Neural-network predictions for known or invented materials.

We ran ML-r2SCAN meta-GGA on crystalline TaVN2 on amorphous Al2O3 (remark: a learned potential made the glass) and found that its unrelaxed work of separation is 1.73 J/m².
We ran ML-r2SCAN+rVV10 on P4mm BaTiO3(110) with a Fm-3m NbC(100) overlayer (remark: this method failed a lab check) and found that its work of separation is 1.19 J/m².
We ran ML-HSE06 hybrid DFT on silicon incorporated on the phosphorus sublattice (Si(P)) in tetragonal ordered Cd0.5Zn0.5GeP2 (space group #82) (remark: further charges may be stable) and found that its transition level above valence band (+1/0) is 0.09 eV.
We ran ML-r2SCAN meta-GGA on trigonal Sc4Ti4Zr (space group #156) and found that its formation energy is 0.08 eV per atom.
We ran ML-r2SCAN meta-GGA on a TaW electrode on Al2O3 (remark: a learned potential made the glass) and found that its unrelaxed work of separation is 2.92 J/m².
We ran an ML model of the study of a defect (r2SCAN, against HSE06's band edges) on nickel incorporated on the gallium sublattice (Ni(Ga)) in monoclinic ordered In0.25Ga0.75N (space group #8) (remark: further charges may be stable) and found that its defect's formation energy in mid-gap, under the growth that favours it is 2.80 eV.
We ran ML-r2SCAN+rVV10 on amorphous Hf26P74 (mass density 2.324 g cm⁻³) (remark: a learned potential made the glass) and found that its formation energy is -0.64 eV/atom.
When triclinic Ni2AuSi (space group #2) is calculated with ML-r2SCAN meta-GGA, the predicted band gap is 0.00 eV.